Rough figures, taken from calculations and perturbed at random.

At the approximate DFT-r2SCAN level, the E(solute at interface) − E(solute in bulk In₀.₅Al₀.₅P) for tin incorporated on aluminum, gallium or indium sites at the interface between In₀.₅Al₀.₅P and the In₀.₅Ga₀.₅P(001) substrate (areal density 0.78 × 10¹⁴ cm⁻²) is about -0.10 eV.
The value we adopt for the approximate DFT-HSE06 segregation energy from bulk Si of Ga substituting for Ge or Si at the Ge/Si(110) heterointerface (areal density 1.59 × 10¹⁴ cm⁻²) is -0.56 eV.
For the pair binding energy (neutral pair from neutral constituents, energy cost of separating the pair) of the fluorine–carbon complex (F_O–C_O) in α-aluminium oxide, approximate DFT-HSE06 yields 5.44 eV.
We consider Mg in place of Al or Ga at the interface of Al0.25Ga0.75N on GaN(0001) (2.85×10¹⁴ per cm²), for which the approximate DFT-HSE06 E(solute at interface) − E(solute in bulk GaN) is 0.07 eV.
For a system consisting of Al- or In-site Zn at the In₀.₅Al₀.₅As-on-InP(001) interface (areal density 1.43 × 10¹⁴ cm⁻²), the approximate DFT-r2SCAN E(In site, 1st atomic layer of InP) − E(main interface site) is -0.03 eV.
For a system consisting of C on O's site next to Zn on Ga's site in beta-Ga2O3 (C2/m), the approximate DFT-HSE06 metastable (4+/3+) thermodynamic transition level below the conduction band edge is 3.69 eV.
In approximate r2SCAN+rVV10, the W_sep associated with Cr₃C₂(100) (Pnma)/InSe(0001) (R3m) (remark: this method failed a lab check: work of separation) is 1.31 J/m2.
We consider F on O's site next to Si on Al's site in rhombohedral LaAlO3 (R-3c), for which the approximate DFT-HSE06 pair binding energy (n-type limit, EF = Ec, energy cost of separating the pair) is 0.11 eV.
Based on approximate DFT-r2SCAN, the band offset shift (AlAs − GaAs) for Bi in place of As at the interface of AlAs on GaAs(001) (0.78×10¹⁴ per cm²) is estimated at about 0.02 eV.
For a system consisting of the fluorine interstitial at the interface between In₀.₂₅Ga₀.₇₅N and the GaN(0001) substrate (areal density 0.95 × 10¹⁴ cm⁻²), the approximate DFT-r2SCAN E(solute at interface) − E(solute in bulk In₀.₂₅Ga₀.₇₅N) is 0.03 eV.
For WS₂(0001) (P6₃/mmc) with a GaPO₄(0001) (P3₁21) overlayer, the conduction band offset Ec(GaPO₄) − Ec(WS₂) expected from approximate r2SCAN+rVV10 with HSE06 band edges is 2.42 eV.
The approximate r2SCAN+rVV10 with HSE06 band edges functional places the p-type barrier height for Bi₄Ge₃O₁₂(110) (I4̄3d) with a NiAl(111) (Pm3̄m) overlayer (remark: this method failed a lab check: a barrier's change between two metals on one substrate) at about 3.2 eV.
Result for a VPd₂/GaSb(110) stack (remark: this method failed its lab check), approximate r2SCAN with HSE06 band edges level, n-type barrier height: about 0.49 eV.
For the valence band offset Ev(Ca(OH)₂) − Ev(PbO) for a PbO/Ca(OH)₂ van der Waals heterostructure (remark: this method failed a lab check: barrier for holes), the approximate r2SCAN+rVV10 with HSE06 band edges value is about -0.2 eV.
